| Formula | Symmetry | Case | Theory | Result |
|---|---|---|---|---|
| (1 1 0)-oriented Ba$_2$F$_8$Ru surface | C2/m | from the bulk band edges | ML-HSE | ionization energy 6.62 eV |
| (0 0 1)-oriented Ba$_2$O$_4$Pt surface | I4/mmm | - | ML-r²SCAN | work function 2.54 eV |